A fitted model's guesses for possibly hypothetical materials:

We ran ML-r2SCAN on Ge4NiRu3 in Pm, No. 6 and found that its interband imaginary permittivity ε″ at 0.5 eV is 22.9.
We ran ML-r2SCAN on Pt4Rh4W in I4/mmm, No. 139 and found that its interband imaginary permittivity ε″ at 0.5 eV is 127.
When Ti2Ru5MnB2 in P4/mbm is calculated with ML-r2SCAN, the interband imaginary permittivity ε″ at 0.5 eV is 44.4.
When LaSc7Ni4Sn2Rh2 in R-3m is calculated with ML-r2SCAN, the interband imaginary permittivity ε″ at 0.5 eV is 73.
We ran ML-r2SCAN on Ag3Au3Cu in C2/m, No. 12 and found that its interband imaginary permittivity ε″ at 0.5 eV is 82.
We ran ML-r2SCAN on AuMg2Pd in P2_1/m, No. 11 and found that its interband imaginary permittivity ε″ at 0.5 eV is 73.
We ran ML-r2SCAN on GaSn2 in C2/m, No. 12 and found that its interband imaginary permittivity ε″ at 0.5 eV is 116.
When Ca6PtAl5 in Cmmm is calculated with ML-r2SCAN, the interband imaginary permittivity ε″ at 0.5 eV is 52.
We ran ML-r2SCAN on ZrSi2-type Ge2Hf and found that its interband imaginary permittivity ε″ at 0.5 eV is 44.7.
We ran ML-r2SCAN on Tb2MgAl5 in Amm2 and found that its interband imaginary permittivity ε″ at 0.5 eV is 49.
We ran ML-r2SCAN on Pt5SbZr in P4/mmm, No. 123 and found that its interband imaginary permittivity ε″ at 0.5 eV is 31.4.
We ran ML-r2SCAN on Pt6ScZr5 in Immm, No. 71 and found that its interband imaginary permittivity ε″ at 0.5 eV is 87.
When Au3BaMg in I-4m2, No. 119 is calculated with ML-r2SCAN, the interband imaginary permittivity ε″ at 0.5 eV is 44.5.
When CdPdSr3 in P2_1/m, No. 11 is calculated with ML-r2SCAN, the interband imaginary permittivity ε″ at 0.5 eV is 64.
When Ca12Al6Zn3In9Ga2 in I4/mmm is calculated with ML-r2SCAN, the interband imaginary permittivity ε″ at 0.5 eV is 44.0.
When P2SeZr3 in P6_3/mmc, No. 194 is calculated with ML-r2SCAN, the interband imaginary permittivity ε″ at 0.5 eV is 71.
When AgMg2Zn3 in P4/mmm, No. 123 is calculated with ML-r2SCAN, the interband imaginary permittivity ε″ at 0.5 eV is 88.
When AsIrPt in F-43m, No. 216 is calculated with ML-r2SCAN, the interband imaginary permittivity ε″ at 0.5 eV is 39.2.
When CoCu2Pd5 in I4/mmm, No. 139 is calculated with ML-r2SCAN, the interband imaginary permittivity ε″ at 0.5 eV is 81.
We ran ML-r2SCAN on Al3BaO12Rh4 in Im-3, No. 204 and found that its interband imaginary permittivity ε″ at 0.5 eV is 9.1.
When Al2Hf3Tc in P-3m1, No. 164 is calculated with ML-r2SCAN, the interband imaginary permittivity ε″ at 0.5 eV is 41.4.
When Cu2GeTb in Fm-3m, No. 225 is calculated with ML-r2SCAN, the interband imaginary permittivity ε″ at 0.5 eV is 8.8.
When La5Ru2Si in Fmmm, No. 69 is calculated with ML-r2SCAN, the interband imaginary permittivity ε″ at 0.5 eV is 69.
When CrMoNi6 in P4/mmm, No. 123 is calculated with ML-r2SCAN, the interband imaginary permittivity ε″ at 0.5 eV is 68.
When InPt2 in Fm-3m, No. 225 is calculated with ML-r2SCAN, the interband imaginary permittivity ε″ at 0.5 eV is 32.6.
When IrTaTi in C2/m, No. 12 is calculated with ML-r2SCAN, the interband imaginary permittivity ε″ at 0.5 eV is 59.
We ran ML-r2SCAN on As2AuPt2Zr in P6_3/mmc, No. 194 and found that its interband imaginary permittivity ε″ at 0.5 eV is 39.7.
When Y7TePtS5 in Imm2 is calculated with ML-r2SCAN, the interband imaginary permittivity ε″ at 0.5 eV is 57.
When As3HfNb2 in Immm, No. 71 is calculated with ML-r2SCAN, the interband imaginary permittivity ε″ at 0.5 eV is 53.
We ran ML-r2SCAN on Mg3AgGa4 in C2/m and found that its interband imaginary permittivity ε″ at 0.5 eV is 111.
We ran ML-r2SCAN on B2FMg2Sn5 in P4/mbm, No. 127 and found that its interband imaginary permittivity ε″ at 0.5 eV is 60.
When FeNi4Pd3Ti in Cmm2, No. 35 is calculated with ML-r2SCAN, the interband imaginary permittivity ε″ at 0.5 eV is 72.